# Properties predicted by machine learning for known or invented materials (not first-principles results)

SrHf₀.₅Ti₀.₅O₃–CaHfO₃ heterointerface on a (001) Ca₀.₅Pb₀.₅SnO₃ substrate by an ML model of a dielectric-dependent hybrid + SOC (remark: this method failed a lab check) → VBM of SrHf₀.₅Ti₀.₅O₃ relative to CaHfO₃ 0.25 eV